Estimated by a model fitted to DFT

ML-estimated r2SCAN+rVV10 predicts that the Cu (111)/NbAu₂ (10-10) interface has an ideal work of separation (W_sep) of 3.76 J/m².